Estimated by a model fitted to DFT

Pm-3m ScAl3(111) on P-3m1 Pr2O3(0001); ML-predicted r²SCAN+rVV10 (remark: this method failed a lab check: work of separation); work of separation 1.28 J/m²